These calculated values have been blurred a little, so none is exact

Calculations on O on C's site next to a vacancy of C in 4H-SiC [P63mc] with approximate HSE06 yield an E_CBM - E(1+/2+) of 1.02 eV.
Calculations on the zirconium–fluorine complex (Zr(In)–Fᵢ) in bixbyite In₂O₃ [Ia3̄, no. 206] with approximate HSE06 yield an E_CBM - E(0/1+) of 2.05 eV.